Note: every value here is a machine-learned estimate of the named method's result; none was calculated or measured. Some random noise has been added.

Evaluating the total vacancy-dopant binding energy for a cluster of three Sn and one As substituted next to a vacancy in Si (remark: all defects neutral) with ML-HSE06 gives 4.3 eV.
The value we adopt for the ML-HSE06 pairwise binding energy of Cl at an interstitial site and an extra vanadium atom between lattice sites in adjacent positions in the germanium lattice (remark: all defects neutral) is 0.3 eV.
The relaxed separation energy per unit area for Ta(110) bonded to rock salt-type HfC(001) with 7.5 N atoms per square nanometre in between (remark: this method has passed no lab check, and failed one on pairs that react), according to ML-r2SCAN+rVV10, is 2.4 J/m².
We consider a single Pt interstitial next to a single W atom replacing C in C (Fd-3m), for which the ML-HSE06 pair binding energy (energy of the isolated neutral defects minus that of the neutral pair) is about 5.69 eV.
Checked the ML-r2SCAN energy of segregation (dopant at the optimal interface site minus dopant in the semiconductor) for the Ta_i defect at the Si(001) face beneath a layer of NiZn (remark: an idealized interface) and got -2.1 eV.
